Surrogate-model predictions for real and hypothetical materials.

ML-r2SCAN run on monoclinic GeMgNa2O4 (space group Pc, No. 7), at 300 K finished: κL (isotopically pure) = 8.0 W/(m K)
ML-r2SCAN run on YTa7O19 (space group P-6c2) finished: average lattice thermal conductivity κL at 300 K without isotope scattering (Boltzmann transport equation, r2SCAN) = 2.10 W/(m K)
ML-r2SCAN run on rhombohedral AuIn11Na2Rb6 (space group R-3c, No. 167), temperature: 300 finished: average lattice thermal conductivity κL at 300 K without isotope scattering (Boltzmann transport equation, r2SCAN) = 0.294 W/(m K)
ML-r2SCAN run on monoclinic Al2Ga2MgO8Pt (space group C2/m, No. 12) finished: average lattice thermal conductivity κL at 300 K without isotope scattering (Boltzmann transport equation, r2SCAN) = 24.9 W/(m K)
ML-r2SCAN run on CaMgW3O11 (space group C2/c), at 300 K finished: κL (isotopically pure) = 2.38 W/(m K)
ML-r2SCAN+rVV10 run on monoclinic AgCe2Li3S6 (space group C2/m, No. 12), at 300 K finished: κL (isotopically pure) = 1.07 W/(m K)
ML-r2SCAN run on tetragonal AgAlS3Zn (space group I-42d, No. 122), temperature: 300 finished: average lattice thermal conductivity κL at 300 K without isotope scattering (Boltzmann transport equation, r2SCAN) = 2.25 W/(m K)
ML-r2SCAN run on rhombohedral Be8CaN6 (space group R-3, No. 148), temperature: 300 finished: average lattice thermal conductivity κL at 300 K without isotope scattering (Boltzmann transport equation, r2SCAN) = 19.2 W/(m K)
ML-r2SCAN+rVV10 run on Na2Li2WSe4S (space group P21/c) finished: average lattice thermal conductivity κL at 300 K without isotope scattering (Boltzmann transport equation, r2SCAN) = 0.67 W/(m K)
ML-r2SCAN+rVV10 run on RbHf2N3 (space group P-3m1) finished: average lattice thermal conductivity κL at 300 K without isotope scattering (Boltzmann transport equation, r2SCAN) = 13.2 W/(m K)
ML-r2SCAN+rVV10 run on orthorhombic MgSe4Y2 (space group Cmcm, No. 63), at 300 K finished: κL (isotopically pure) = 2.31 W/(m K)
ML-r2SCAN run on monoclinic As10Ga4In6NdP (space group Cm, No. 8) finished: average lattice thermal conductivity κL at 300 K without isotope scattering (Boltzmann transport equation, r2SCAN) = 6.0 W/(m K)
ML-r2SCAN+rVV10 run on trigonal GaHSiSr (space group P3m1, No. 156) finished: average lattice thermal conductivity κL at 300 K without isotope scattering (Boltzmann transport equation, r2SCAN) = 10.7 W/(m K)
ML-r2SCAN+rVV10 run on orthorhombic AgCeRbS3 (space group Cmcm, No. 63), at 300 K finished: κL (isotopically pure) = 1.84 W/(m K)
ML-r2SCAN run on monoclinic C4Na2O8Sn (space group C2/c, No. 15) finished: average lattice thermal conductivity κL at 300 K without isotope scattering (Boltzmann transport equation, r2SCAN) = 0.93 W/(m K)
ML-r2SCAN+rVV10 run on trigonal Mg5Sb4Sr (space group P-3m1, No. 164) finished: average lattice thermal conductivity κL at 300 K without isotope scattering (Boltzmann transport equation, r2SCAN) = 1.57 W/(m K)